Machine-learning estimates for known or invented materials (not simulated directly):

Crystal & Symmetry & Case & Method & Result \\
\hline
yttrium sesquisulfide & #166 & T = 300 K & ML-r²SCAN+rVV10 & phonon thermal conductivity of the isotopically pure crystal 6.5 W m⁻¹ K⁻¹ \\
Sr2GaVO6 & #225 & T = 300 K & ML-r2SCAN & phonon thermal conductivity of the isotopically pure crystal 5.5 W m⁻¹ K⁻¹ \\
KLaSe2 & #166 & T = 300 K & ML-r²SCAN+rVV10 & phonon thermal conductivity of the isotopically pure crystal 3.7 W m⁻¹ K⁻¹ \\
diphosphorus trisulfide & #14 & - & ML-r²SCAN+rVV10 & isotope-pure κph at T = 300 K, averaged over directions (BTE, r2SCAN) 4.4 W m⁻¹ K⁻¹ \\